ML-r²SCAN with HSE06 band edges gives O on Se's site in BiIrSe (space group P213) (in the growth that favours it most) (remark: further charges may be stable) an energy of defect formation with the Fermi level at the gap centre of 1.99 eV.
ML-r²SCAN+rVV10, averaged at 300 K predicts that PbMgCuO$_{4}$ (space group Imma) has an average effective mass of holes of 3.4 m_0.
ML-r²SCANh gives La3Y5O12 (space group Ia-3d) an optical permittivity ε$_{opt}$ of 3.68.
ML-r²SCAN+rVV10 gives CuAu(101) on MgO(001) (rock salt structure) (remark: this method failed a lab check) a reversible work per unit area to separate the interface into two free surfaces of 0.75 J m⁻².
ML-HSE gives KTiCuSe$_{4}$ (space group R3m) an estimated electronic band gap of 0.00 eV.
ML-r²SCAN with HSE06 band edges predicts that LaS on ZnS(110) (remark: this method failed a lab check) has an n-type Schottky barrier height of 1.02 eV.
ML-r²SCAN+rVV10 gives a dilute Hf solute in Pd (space group R-3m) a heat of solution with respect to the pure elemental solute of -3.66 eV.
ML-r²SCAN+U gives SrCr$_{2}$SnO$_{6}$ (space group P3) (for T = 300 K) a lattice thermal conductivity κ$_{l}$ in the absence of isotopic disorder of 10.6 W/(m K).
ML-HSE06 + SOC gives Zn0.1875Cd0.8125Te/Al0.5625Ga0.4375Sb on AlSb(001) (remark: this method failed a lab check) a valence band offset (Zn$_{0.1875}$Cd$_{0.8125}$Te relative to Al$_{0.5625}$Ga$_{0.4375}$Sb) of -0.39 eV.
ML-r²SCAN predicts that ordered Ba$_{0.5}$Ca$_{0.5}$Sn (space group Amm2) has an incompressibility of 34.0 GPa.
ML-r²SCAN+rVV10 predicts that a-Te$_{0.72}$Ge$_{0.17}$Se$_{0.11}$ (remark: a learned potential made the glass) has a gravimetric density of 5.33 g/cm³.
ML-r²SCAN predicts that Mg$_{6}$Cu$_{2}$Al (space group Immm) has an E$_{form}$ of -0.02 eV/atom.
ML-r²SCAN gives a dilute Mn solute in Rh (space group Fm-3m) a heat of solution with respect to the pure elemental solute of -0.84 eV.
ML-r²SCAN with HSE06 band edges predicts that a nitrogen antisite on the oxygen site in Pb$_{3}$P$_{6}$O$_{6}$N$_{8}$ (space group P$\bar{3}$) (remark: further charges may be stable) has a (-/0) charge transition level above the VBM of 0.82 eV.
ML-r²SCAN+rVV10 gives Ir(001)/OsB$_{2}$(110) (remark: this method failed a lab check) a reversible work per unit area to separate the interface into two free surfaces of 5.06 J m⁻².
ML-HSE gives Al$_{5}$Se$_{8}$ (space group P$\bar{4}$) an estimated electronic band gap of 0.00 eV.
ML-r²SCAN predicts that amorphous titanium silicon yttrium oxynitride (Ti$_{0.46}$Si$_{0.38}$Y$_{0.16}$O$_{1.725}$N$_{0.13}$) (remark: a learned potential made the glass) has an estimated electronic gap counting tail states of 2.69 eV.
ML-r²SCAN predicts that a-Fe$_{0.8}$B$_{0.11}$Zr$_{0.09}$ (remark: a learned potential made the glass) has a gravimetric density of 7.39 g/cm³.
ML-HSE06 + SOC gives an In$_{0.75}$Ga$_{0.25}$As$_{0.75}$Sb$_{0.25}$/GaSb$_{0.9375}$As$_{0.0625}$ heterostructure, pseudomorphic on InAs(001) (remark: this method failed a lab check) a valence band offset (In$_{0.75}$Ga$_{0.25}$As$_{0.75}$Sb$_{0.25}$ relative to GaAs$_{0.0625}$Sb$_{0.9375}$) of -0.32 eV.
an ML model of an optimally tuned hybrid predicts that MgZnSi$_{2}$P$_{4}$ (space group I$\bar{4}$) has an estimated electronic band gap of 2.23 eV.
ML-r²SCAN+rVV10 with HSE06 band edges gives 1L GaTe in contact with PdBi$_{2}$ (remark: this method failed a lab check) an n-type Schottky barrier height of 0.38 eV.
ML-r²SCAN, quasi-harmonic to first order predicts that RuPd$_{4}$ (space group Cmmm) has a mean linear thermal expansion coefficient at room temperature from r2SCAN of 11.2 ppm/K.
ML-r²SCAN predicts that La12Ni6Sn (space group Im-3) has an incompressibility of 40.1 GPa.
ML-r²SCAN gives La10Al5O11 (space group I4/mmm) an E$_{form}$ of -2.74 eV/atom.